Machine-learning estimates, not calculations

ML-r2SCAN+rVV10 gives F-43m ZnS(111)B on Pmn21 Cu2HgSiS4(010) a work of interfacial separation of 0.6 J/m^2.
ML-r2SCAN+rVV10 gives Fddd TiSi2(111) on Pm-3m Ni3Si(110) a work of interfacial separation of 4.5 J/m^2.